Approximate values from a learned model for real and hypothetical materials

Task: estimate the ML-r2SCAN+U shifted to the HSE06 gap result for NiGe2F6 (space group C2/c, no. 15).
Answer: estimated onset above band gap 0.104 eV

Q: What does ML-DFT (r2SCAN) give for a-Ni45Co37B18 (at.%) (remark: a learned potential made the glass)?
A: The mean coordination is 12.1.

Task: estimate the ML-DFT (r2SCAN) result for Ac4Be3O9 (space group I2_13, no. 199).
Answer: hole polaron mass 7.8 m_e

Q: What does ML-DFT (r2SCAN) give for Nb2AlIn10Au (space group R3m, no. 160)?
A: The mean sound speed is 2.12 km/s.